Machine-learning estimates, not calculations

BaO-terminated BaSnO$_{3}$(001) with an AgMg(110) overlayer was studied in estimated r2SCAN+rVV10 (remark: this method failed a lab check: a work of adhesion's change between two substrates), where its work of separation W$_{sep}$ equals 0.7 J m⁻².

HfB$_{2}$(11$\bar{2}$0) on a LaRh(001) substrate was studied in estimated r2SCAN+rVV10, where its work of separation W$_{sep}$ equals 3.3 J m⁻².

Sn(110) on a NiSb(0001) substrate was studied in estimated r2SCAN+rVV10, where its work of separation W$_{sep}$ equals 2.6 J m⁻².

Within estimated r2SCAN+rVV10, Fm-3m Co2MnSi(111) on R-3m BaSiF6(11-20) (remark: this method failed a lab check: work of separation) is found to have a work of separation W$_{sep}$ of 0.5 J m⁻².

K$_{2}$SO$_{4}$(001) on a CsPbCl$_{3}$(100) substrate was studied in estimated r2SCAN+rVV10, where its work of separation W$_{sep}$ equals 0.4 J m⁻².

SrPd$_{5}$(11$\bar{2}$1) on an YAg(110) substrate was studied in estimated r2SCAN+rVV10, where its work of separation W$_{sep}$ equals 3.3 J m⁻².

Au(111) on a hexagonal Co(10$\bar{1}$1) substrate was studied in estimated r2SCAN+rVV10, where its work of separation W$_{sep}$ equals 3 J m⁻².

ZrMo$_{2}$(100) on a KBr(100) substrate was studied in estimated r2SCAN+rVV10 (remark: this method failed a lab check: work of separation), where its work of separation W$_{sep}$ equals 0.7 J m⁻².

Mo$_{2}$C(111) on a VNi$_{3}$(001) substrate was studied in estimated r2SCAN+rVV10, where its work of separation W$_{sep}$ equals 4.8 J m⁻².

YF$_{3}$(010) with a Tl(0001) overlayer was studied in estimated r2SCAN+rVV10 (remark: this method failed a lab check: a work of adhesion's change between two substrates), where its work of separation W$_{sep}$ equals 0.3 J m⁻².

Fm-3m Pd(110) on I-42d CuInS2(110) was studied in estimated r2SCAN+rVV10 (remark: this method failed a lab check: work of separation), where its work of separation W$_{sep}$ equals 2.3 J m⁻².

LaBi(100) on a NdZn(110) substrate was studied in estimated r2SCAN+rVV10, where its work of separation W$_{sep}$ equals 1.4 J m⁻².

Within estimated r2SCAN+rVV10, YRh$_{2}$(110) on a NbAs(001) substrate is found to have a work of separation W$_{sep}$ of 4.2 J m⁻².

Within estimated r2SCAN+rVV10, TbMg(111) on a TiSi$_{2}$(001) (Fddd) substrate is found to have a work of separation W$_{sep}$ of 2.5 J m⁻².

Within estimated r2SCAN+rVV10, YRh$_{2}$(100) on a tetragonal ZrO$_{2}$(100) substrate (remark: this method failed a lab check: work of separation) is found to have a work of separation W$_{sep}$ of 2.2 J m⁻².

Within estimated r2SCAN+rVV10, Ni(100) on a RuO$_{2}$(110) substrate is found to have a work of separation W$_{sep}$ of 2.6 J m⁻².

Within estimated r2SCAN+rVV10, CoAl(111) on a ZrTe$_{2}$(0001) substrate is found to have a work of separation W$_{sep}$ of 2.3 J m⁻².

Mg$_{2}$Ge(110) on a Si(110) substrate was studied in estimated r2SCAN+rVV10, where its work of separation W$_{sep}$ equals 1.9 J m⁻².

P41212 MgAs4(100) on Fm-3m Rb2Se(110) was studied in estimated r2SCAN+rVV10, where its work of separation W$_{sep}$ equals 0.7 J m⁻².

Within estimated r2SCAN+rVV10, Fm-3m HfN(100) on Fm-3m Rb2S(110) (remark: this method failed a lab check: work of separation) is found to have a work of separation W$_{sep}$ of 0.6 J m⁻².

Within estimated r2SCAN+rVV10, SrMg$_{2}$N$_{2}$(10$\bar{1}$1) on a CuAlTe$_{2}$(110) substrate is found to have a work of separation W$_{sep}$ of 0.9 J m⁻².

Pm-3m CoAl(100) on Pm-3m FeNi3(110) was studied in estimated r2SCAN+rVV10, where its work of separation W$_{sep}$ equals 5 J m⁻².

PaAs(100) on a BaWO$_{4}$(001) substrate was studied in estimated r2SCAN+rVV10 (remark: this method failed a lab check: work of separation), where its work of separation W$_{sep}$ equals 1.5 J m⁻².

Co$_{2}$MnGa(100) on a Cr$_{5}$B$_{3}$(101) substrate was studied in estimated r2SCAN+rVV10, where its work of separation W$_{sep}$ equals 5.7 J m⁻².